Estimates, from a fitted model

Each compound, then its ML-estimated static relative permittivity
TiCoLi2O4 = 18.0
ordered Mg0.5Zn0.5F2 = 6.7
NbTiYbO6 = 27.2
O6SbScTi = 25.9
HRuBr4 = 5.7
Mg2KH3Se2O10 = 6.6
Sr5Ta3.69Nb0.31O15 = 34.5
Ti2Nd2SiO9 = 24.4
Al2.31Ga1.69Bi2O9 [Pbam] = 14.2
RbAl0.96In0.04As2O7 = 7.8
K10Si2O9 = 8.2
SrLi2GeO4 = 9.5
Bi2Nb2BaO9 = 180
NiCuCo2Sr2S6 = 13.0
CaZrNb2O8 [P2/c] = 23.6
Co4SmSi6ClO17 = 7.6
CdTiTm2S6 = 24.3
Sn2PdBa2O8 = 12.7
MoKSiO5 = 10.2
K2HfMo3O12 = 10.1
Ce2S2CN2 = 13.0
CuI2 = 7.9
Sr3ErNb3O12 = 34.1
PbTi0.32Sn0.68O3 [P4mm] = 480
Ba1.84Cd0.16HoNbCe0.018O6.04 = 37.8
Zn3NaSr6IO13 = 13.7
Ag2MgNaI2Cl3 = 8.0
Y2.91Nd0.09Ga5O12 = 12.2
CaSr4Ta4O15 = 34.4
Sr4Sm3YO10 = 19.9
BaSiPtO5 = 9.7
RuCo3Tl3Cl13 = 8.1